Within ML-r2SCAN, Ti5WAl4 in P4/mmm, tetragonal is found to have a bare plasma frequency ω_pl of 2.8 eV.
Within ML-r2SCAN, Ca2AlSn4Pd6Pt6Rh6 in P4mm is found to have a bare plasma frequency ω_pl of 3.3 eV.
Within ML-r2SCAN, Ba2MgAu4Zr3 in P-4m2, tetragonal is found to have a bare plasma frequency ω_pl of 2.6 eV.
Within ML-r2SCAN, BaCo3Ni27P4Ir2 in Cm, monoclinic is found to have a bare plasma frequency ω_pl of 2.3 eV.
Within ML-r2SCAN, SrIn3RuRh in Fddd, orthorhombic is found to have a bare plasma frequency ω_pl of 2.8 eV.
Within ML-r2SCAN, Sc3Rh2Si4 in Pnma, orthorhombic is found to have a bare plasma frequency ω_pl of 2.1 eV.
Within ML-r2SCAN, SrZnSn6 in P4/mmm, tetragonal is found to have a bare plasma frequency ω_pl of 5.2 eV.
CrNi3P4 in Pm was studied in ML-r2SCAN, where its bare plasma frequency ω_pl equals 3.0 eV.
Within ML-r2SCAN, Sr2CuCoO6 in P21/c, monoclinic is found to have a bare plasma frequency ω_pl of 2.1 eV.
Within ML-r2SCAN+rVV10, TiP6Ru3Au3 in P212121, orthorhombic is found to have a bare plasma frequency ω_pl of 2.0 eV.
CoIr2Pt in Pmm2 was studied in ML-r2SCAN, where its bare plasma frequency ω_pl equals 5.5 eV.
ruthenium tetraboride in Pmmn, orthorhombic was studied in ML-r2SCAN, where its bare plasma frequency ω_pl equals 2.7 eV.
Tm4Cd7In in Pm-3m was studied in ML-r2SCAN, where its bare plasma frequency ω_pl equals 3.6 eV.
Within ML-r2SCAN+rVV10, La3NpTe4 in Cmmm, orthorhombic is found to have a bare plasma frequency ω_pl of 3.4 eV.
RhPdBi6 in C2/m, monoclinic was studied in ML-r2SCAN, where its bare plasma frequency ω_pl equals 2.8 eV.
Ti4CN2 in P3121, trigonal was studied in ML-r2SCAN, where its bare plasma frequency ω_pl equals 2.5 eV.